Wherever a method is named below, the value is a machine-learned estimate of what it would give, not a calculation or measurement. Some random noise has been added.

What does surrogate DFT (r2SCAN) give for the bulk-to-interface transfer energy (dopant energy at the best interface site minus that in the semiconductor) of a single O interstitial at the V$_{3}$Ge/SiGe(110) interface (remark: an idealized interface)? -1.2 eV.
Our surrogate hybrid DFT (HSE06) estimate of the binding energy (positive means attraction) for neutral defects for the antimony-antimony pair (Sb(N)–Sb(N)) in wurtzite AlN (P63mc, no. 186) is about 1.2 eV.
Question: For a hydrogen–magnesium defect pair (H_Ge–Mg_Si) in zincblende SiGe (F4̄3m, No. 216, ordered alloy), what is the E_b for neutral defects (energy released on pairing) in surrogate hybrid DFT (HSE06)? Answer: about 2.40 eV.
The table lists the surrogate hybrid DFT (HSE06) binding energy (positive if they attract) (between neutral defects) for Ag on Cd's site next to Mg on Cd's site in zinc-blende CdTe (F-43m) as 0.3 eV.
The surrogate DFT (r2SCAN) functional places the segregation energy (minimum dopant energy over interface sites minus its energy within the semiconductor) for interstitial Zn at the interface that Si(100) forms with Au (remark: an idealized interface) at -2.1 eV.
Surrogate r²SCAN+rVV10 puts the relaxed separation energy per unit area for Al(001) on TaSi$_{2}$(11-21) (C40 type) with 9.6 O atoms per square nanometre between them (remark: this method has passed no lab check, and failed one on pairs that react) at about 0.91 J/m².
If surrogate hybrid DFT (HSE06) is used for the Ge–vacancy complex (Ge_Cu–V_O) in cuprite Cu2O, the resulting E_bind for neutral defects (positive = bound) is about 1.1 eV.
Q: What is the surrogate hybrid DFT (HSE06) binding energy for neutral defects (isolated defects minus complex) for H on P's site next to N on P's site in zinc-blende GaP (F-43m)? A: about 0.4 eV.
With surrogate hybrid DFT (HSE06), the E_b (energy released on pairing) for neutral defects for B on Ti's site next to interstitial Mn in rutile TiO2 (P42/mnm) is about 3.6 eV.
Note on a pair made of P on a lattice site and the Mo interstitial (P_Ge–Mo_i) in α-germanium: E_bind (neutral pair from neutral constituents, isolated defects minus complex) with surrogate hybrid DFT (HSE06) is about 0.60 eV.
For reference, the surrogate r²SCAN+rVV10 relaxed work of adhesion for the CuPd(110)-on-YVO$_{4}$(100) (zircon type) interface carrying 10.1 atoms/nm² of F (remark: this method failed a lab check: a work of adhesion's change between two substrates) is 0.6 J/m².
Here the interfacial work of separation (both surfaces relaxed, impurity retained by the one that binds it more strongly) for the interface between Cu(111) and MoB$_{2}$(10-14) (rhombohedral MoB$_{2}$ type) containing 4.3e14 atoms/cm² of S (remark: this method has passed no lab check, and failed one on pairs that react) is given by surrogate r²SCAN+rVV10 as 1.4 J/m².
The interfacial work of separation (both surfaces relaxed, impurity retained by the one that binds it more strongly) that surrogate r²SCAN+rVV10 assigns to a film of Ag(111) on PtCoO$_{2}$(01-12) (delafossite type) with a sheet density of 1.2e15 F atoms per cm² at the interface (remark: this method has passed no lab check, and failed one on pairs that react) is 1.8 J/m².
For a system consisting of Ru(0001) in contact with HfO$_{2}$(001) (tetragonal zirconia structure) across an interface containing 6.5e14 atoms/cm² of F (remark: this method failed a lab check: a work of adhesion's change between two substrates), the surrogate r²SCAN+rVV10 relaxed work of separation (impurity left on the energetically preferred surface) is 2.4 J/m².
Surrogate hybrid DFT (HSE06) predicts the complex binding energy (> 0 is attractive) for neutral defects for a complex of a ruthenium interstitial defect and an iron interstitial defect (Ru_i–Fe_i) in Ge to be 1.3 eV.
Here the binding energy of the complex (energy released on pairing) for neutral defects for La on Si's site next to La on Si's site in diamond cubic Si (Fd-3m) is given by surrogate hybrid DFT (HSE06) as 1.92 eV.
In the case of an Oᵢ-O_Ge pair in germanium, the association energy for neutral pair from neutral constituents (positive means attraction) from surrogate hybrid DFT (HSE06) is about 1.5 eV.
